Output of a DFT surrogate for real and hypothetical materials.

When Na$_2$USb$_2$S$_6$ (C2/m) is calculated with ML-r2SCAN+SOC, the conduction-band spin-splitting coefficient α is 0.0000 eV Å.
When Rb$_3$Na$_2$Ce$_3$Br$_{24}$Cl$_5$ (P-1) is calculated with ML-r2SCAN+SOC, the conduction-band spin-splitting coefficient α is 0.0000 eV Å.
When C$_{14}$H$_4$S$_{12}$ (P-1) is calculated with ML-r2SCAN+SOC, the conduction-band spin-splitting coefficient α is 0.0000 eV Å.
We ran ML-r2SCAN+SOC on MgBa(SO4)2 (C2/m) and found that its conduction-band spin-splitting coefficient α is 0.0000 eV Å.
We ran ML-r2SCAN+SOC on C$_{12}$H$_8$CaTa$_2$O$_6$ (P2$_1$/c) and found that its conduction-band spin-splitting coefficient α is 0.0000 eV Å.
We ran ML-r2SCAN+SOC on CsLiPu2S4 (Cmcm) and found that its conduction-band spin-splitting coefficient α is 0.0000 eV Å.
When Ca$_5$(SbO$_4$)$_3$F (P1) is calculated with ML-r2SCAN+SOC, the conduction-band spin-splitting coefficient α is 0.0541 eV Å.
When ordered Rb$_{0.5}$K$_{0.5}$MgAs (P-3m1) is calculated with ML-r2SCAN+SOC, the conduction-band spin-splitting coefficient α is 0.0000 eV Å.